Task: estimate the ML-r2SCAN+rVV10 result for a film of rhombohedral KYS2(10-14) on tetragonal CuInSe2(101) (remark: this method failed a lab check).
Answer: ideal work of separation 0.48 J m⁻²

Task: estimate the ML-r2SCAN+rVV10 result for a film of orthorhombic As2O5(100) on orthorhombic BaTiO3(100) (remark: this method failed a lab check).
Answer: ideal work of separation 1.34 J m⁻²

Task: estimate the ML-r2SCAN+rVV10 result for a film of L12 CuAu3(110) on hexagonal Pt2Si3(0001) (remark: this method failed a lab check).
Answer: ideal work of separation 2.79 J m⁻²

Q: What does ML-r2SCAN+rVV10 give for a film of hexagonal Ti2InN(0001) on scheelite-type ZrGeO4(001) (remark: this method failed a lab check)?
A: The ideal work of separation is 3.59 J m⁻².

Task: estimate the ML-r2SCAN+rVV10 result for a film of cubic HoTl(110) on orthorhombic CaMnO3(010) (remark: this method failed a lab check).
Answer: ideal work of separation 4.94 J m⁻²

Q: What does ML-r2SCAN+rVV10 give for a film of monoclinic ScNbO4(110) on hexagonal MoSe2(0001), fit 2 (remark: this method failed a lab check)?
A: The ideal work of separation is 0.34 J m⁻².

Q: What does ML-r2SCAN+rVV10 give for a film of tetragonal W5Si3(100) on SiO2(001) (P41212) (remark: this method failed a lab check)?
A: The ideal work of separation is 2.06 J m⁻².

Task: estimate the ML-r2SCAN+rVV10 result for P63/mmc GaS(0001) on Pm-3m YAg(110) (remark: this method failed a lab check).
Answer: ideal work of separation 1.24 J m⁻²

Task: estimate the ML-r2SCAN+rVV10 result for a film of hexagonal Zr3Al3C5(0001) on hexagonal AlN(10-10) (remark: this method failed a lab check).
Answer: ideal work of separation 2.27 J m⁻²

Task: estimate the ML-r2SCAN+rVV10 result for a film of β′-TaRu(101) on Ca3Ga2O6(001) (I4/mmm) (remark: this method failed a lab check).
Answer: ideal work of separation 2.08 J m⁻²

Task: estimate the ML-r2SCAN+rVV10 result for P63/mmc Ti3AlC2(0001) on F-43m SiC(110) (remark: this method failed a lab check).
Answer: ideal work of separation 4.72 J m⁻²

Q: What does ML-r2SCAN+rVV10 give for a film of cubic MgAl2O4(100) on D03 Fe3Al(100) (remark: this method failed a lab check)?
A: The ideal work of separation is 2.59 J m⁻².

Task: estimate the ML-r2SCAN+rVV10 result for a film of cubic Xe(110) on orthorhombic GeSe(100) (remark: this method failed a lab check).
Answer: ideal work of separation 0.16 J m⁻²

Task: estimate the ML-r2SCAN+rVV10 result for a film of tetragonal MgF2(101) on hexagonal Ti(10-10) (remark: this method failed a lab check).
Answer: ideal work of separation 1.62 J m⁻²

Q: What does ML-r2SCAN+rVV10 give for a film of PuBr3-type DyCl3(021) on orthorhombic BaCO3(001) (remark: this method failed a lab check)?
A: The ideal work of separation is 0.18 J m⁻².

Task: estimate the ML-r2SCAN+rVV10 result for a film of η′-Cu6Sn5(100) on pyrite-type PdAs2(110) (remark: this method failed a lab check).
Answer: ideal work of separation 1.72 J m⁻²

Q: What does ML-r2SCAN+rVV10 give for a film of orthorhombic CaTiO3(010) on cubic AgCl(100) (remark: this method failed a lab check)?
A: The ideal work of separation is 1.12 J m⁻².

Task: estimate the ML-r2SCAN+rVV10 result for P21/m NbSe3(001) on Fm-3m PbS(110) (remark: this method failed a lab check).
Answer: ideal work of separation 0.39 J m⁻²

Q: What does ML-r2SCAN+rVV10 give for a film of tetragonal CuGaTe2(110) on tetragonal Ba2SnO4(001) (remark: this method failed a lab check)?
A: The ideal work of separation is 0.49 J m⁻².

Q: What does ML-r2SCAN+rVV10 give for a film of rock-salt GdSb(100) on cubic Ge(111) (remark: this method failed a lab check)?
A: The ideal work of separation is 1.32 J m⁻².

Task: estimate the ML-r2SCAN+rVV10 result for a film of trigonal SiTe2(0001) on SiO2(001) (I-42d) (remark: this method failed a lab check).
Answer: ideal work of separation 0.63 J m⁻²

Task: estimate the ML-r2SCAN+rVV10 result for a film of cubic LaSe(100) on cubic Cu3NbS4(100) (remark: this method failed a lab check).
Answer: ideal work of separation 1.16 J m⁻²

Q: What does ML-r2SCAN+rVV10 give for a film of rock-salt KF(100) on hexagonal Mo2GaC(0001) (remark: this method failed a lab check)?
A: The ideal work of separation is 0.73 J m⁻².

Task: estimate the ML-r2SCAN+rVV10 result for I4/mmm WSi2(001) on R-3c RhF3(10-14) (remark: this method failed a lab check).
Answer: ideal work of separation 3.77 J m⁻²